# ML estimates (not calculations)

| compound | method | remark | ΔVt [V] |
|---|---|---|---|
| a-SiO2/a-HfO2 (oxide layer: 50% Ba + 50% Al) | ML-r2SCAN | a learned potential made the glass; this method failed a lab check; the HfO2 is largely crystalline | -0.733 |
| a-SiO2/a-HfO2 (oxide layer: 75% Ti + 25% Lu) | ML-r2SCAN | a learned potential made the glass; this method failed a lab check; the HfO2 is largely crystalline | -0.063 |